Machine-learning estimates, not calculations

Formula, Functional, Remark, Work of separation [J m-2]
P-3m1 Ac2O3(0001) on Pm-3m BaSnO3(100), ML-estimated r²SCAN+rVV10, -, 1.8
P6_3/mmc AlTi4N3(0001)/Pm-3m LaPd3(111) stack, ML-estimated r²SCAN+rVV10, -, 3.8
P4/mbm Mo3B2(100)/R32 Ni3Se2(11-20) stack, ML-estimated r²SCAN+rVV10, -, 4.9
Pm-3m LaZn(110)/P6_3/mmc Ru(0001) stack, ML-estimated r²SCAN+rVV10, -, 3.4
Pm-3m ZrRu(100)/P-6m2 WC(10-10) stack, ML-estimated r²SCAN+rVV10, -, 5.2
Fm-3m Ir(111)/I4/mcm CuAl2(101) stack, ML-estimated r²SCAN+rVV10, -, 4.6
P6_222 NbGe2(0001)/P6_3/mmc Nb2GaC(0001) stack, ML-estimated r²SCAN+rVV10, -, 4.6
Pm-3m ZrIr3(100)/P-6m2 GaSe(0001) stack, ML-estimated r²SCAN+rVV10, this method failed a lab check: work of separation, 1.2
P4132 Mo3Al2C(100) on Cmcm Hf3AlN(021), ML-estimated r²SCAN+rVV10, -, 4.5
Pd(001) on N-ended Ti3AlN(001) (antiperovskite structure), ML-estimated r²SCAN+rVV10, "this method has passed no lab check, and failed one on pairs that react", 4.1
P63/mmc Zr2InN(0001) on R-3m MoB2(10-14), ML-estimated r²SCAN+rVV10, -, 4.6
Immm V3B4(001)/Cmc2_1 Sr2Nb2O7(010) stack, ML-estimated r²SCAN+rVV10, this method failed a lab check: work of separation, 2.1